Surrogate-model predictions

hexagonal NbAu2(10-11)/4H SiC(10-10) was studied in ML-estimated r²SCAN+rVV10 (remark: this method failed a lab check: work of separation), where its work of separation equals 3.1 J/m².
Within ML-estimated r²SCAN+rVV10, hexagonal Zr(0001)/monoclinic TaAs2(20-1) is found to have a work of separation of 3.93 J/m².
cubic SrTl(111)/cubic Ca(111) was studied in ML-estimated r²SCAN+rVV10, where its work of separation equals 1.29 J/m².
Cmcm ZrGe2(001) on I4/m Zr5Te4(110) was studied in ML-estimated r²SCAN+rVV10, where its work of separation equals 1.72 J/m².
Within ML-estimated r²SCAN+rVV10, Pm-3m Cu3Au(110) on P6/mmm ScB2(10-11) is found to have a work of separation of 3.35 J/m².
cubic SrMnO3(100)/hexagonal ZnO(11-20) was studied in ML-estimated r²SCAN+rVV10, where its work of separation equals 2.66 J/m².
cubic VIr3(110)/hexagonal NdGa2(0001) was studied in ML-estimated r²SCAN+rVV10, where its work of separation equals 4.5 J/m².
Within ML-estimated r²SCAN+rVV10, orthorhombic NdRhO3(100)/cubic InAs(110) is found to have a work of separation of 1.29 J/m².
cubic Bi2Ru2O7(110)/orthorhombic Y3TaO7(100) was studied in ML-estimated r²SCAN+rVV10 (remark: this method failed a lab check: work of separation), where its work of separation equals 2.02 J/m².
Fm-3m Au(110) on Pm-3m Ba3SnO(100) was studied in ML-estimated r²SCAN+rVV10, where its work of separation equals 1.95 J/m².
orthorhombic Nb5B6(010)/cubic Mg2Ge(111) was studied in ML-estimated r²SCAN+rVV10 (remark: this method failed a lab check: work of separation), where its work of separation equals 2.3 J/m².
Os(0001) on top of V2O5(001) (shcherbinaite structure) was studied in ML-estimated r²SCAN+rVV10 (remark: this method failed a lab check: a work of adhesion's change between two substrates), where its work of separation equals 1.09 J/m².
Within ML-estimated r²SCAN+rVV10, hexagonal Be(0001)/cubic AlP(111)B (remark: this method failed a lab check: work of separation) is found to have a work of separation of 1.46 J/m².
Within ML-estimated r²SCAN+rVV10, monoclinic TaSe3(001)/hexagonal Tc(10-11) is found to have a work of separation of 2.67 J/m².
Cmcm InI(010) on R-3m CaCN2(01-12) was studied in ML-estimated r²SCAN+rVV10, where its work of separation equals 0.33 J/m².
P6/mmm YSi2(11-20) on Pmc21 InGaN2(010) [wurtzite (10-10)] was studied in ML-estimated r²SCAN+rVV10 (remark: this method failed a lab check: work of separation), where its work of separation equals 1.96 J/m².
Within ML-estimated r²SCAN+rVV10, cubic FeRh(100)/tetragonal SnO2(100) (remark: this method failed a lab check: work of separation) is found to have a work of separation of 2.97 J/m².
Within ML-estimated r²SCAN+rVV10, cubic PtSn2(110)/cubic Cu3Au(111) is found to have a work of separation of 2.05 J/m².
cubic NbC(100)/rhombohedral Bi(0001) was studied in ML-estimated r²SCAN+rVV10, where its work of separation equals 0.7 J/m².
monoclinic TaTe2(20-1)/cubic LaCd(111) was studied in ML-estimated r²SCAN+rVV10, where its work of separation equals 1.53 J/m².
Within ML-estimated r²SCAN+rVV10, tetragonal Nb3Si2(110)/orthorhombic Ca2Sn(100) (remark: this method failed a lab check: work of separation) is found to have a work of separation of 1.96 J/m².
hexagonal Ti(10-10)/orthorhombic TaB(111) was studied in ML-estimated r²SCAN+rVV10, where its work of separation equals 4.98 J/m².
Within ML-estimated r²SCAN+rVV10, hexagonal Ti(0001)/cubic TiTc(111) is found to have a work of separation of 5.33 J/m².
Pnma CaSnO3(010) on Fm-3m AgCl(100) was studied in ML-estimated r²SCAN+rVV10, where its work of separation equals 1.23 J/m².
Within ML-estimated r²SCAN+rVV10, P63/mmc InGaO3(10-12) on Pa-3 MgSe2(100) is found to have a work of separation of 1.15 J/m².
cubic MgAg(100)/hexagonal Hf(10-11) was studied in ML-estimated r²SCAN+rVV10, where its work of separation equals 2.77 J/m².
Within ML-estimated r²SCAN+rVV10, P63/mmc Ho(0001) on P4/ncc Sr3SiO5(101) (remark: this method failed a lab check: work of separation) is found to have a work of separation of 1.92 J/m².
Within ML-estimated r²SCAN+rVV10, rhombohedral Mo3Te4(01-12)/cubic MgAg(110) is found to have a work of separation of 0.92 J/m².
P42/mnm SnO2(110) on Pa-3 MgTe2(110) was studied in ML-estimated r²SCAN+rVV10, where its work of separation equals 1.51 J/m².
Within ML-estimated r²SCAN+rVV10, F-43m NiMnSb(100) on Fm-3m LaSe(100) is found to have a work of separation of 2.19 J/m².
Within ML-estimated r²SCAN+rVV10, TiSi2(001) (Cmcm)/orthorhombic Y4C5(110) is found to have a work of separation of 2.29 J/m².
Within ML-estimated r²SCAN+rVV10, hexagonal MoC(10-10)/cubic ErSb(100) is found to have a work of separation of 2.05 J/m².